Rough figures, taken from calculations and perturbed at random

approximate hybrid DFT (HSE06) predicts that an Al–vacancy defect pair (Al_Ga–V_O) in monoclinic IGZO (P2/m, #10) (an ordered alloy) has an E_bind (Al_Ga^{×} + V_O^{••} → (Al_Ga-V_O)^{••}, energy released on pairing) of -0.21 eV.

approximate hybrid DFT (HSE06) gives a F–Nb defect pair (F_O–Nb_Hf) in baddeleyite-type hafnium oxide (remark: some electrons of F_O–Nb_Hf(-3) may be the host's own) a charge-state transition level (0/3-) referenced to the VBM of 6.09 eV.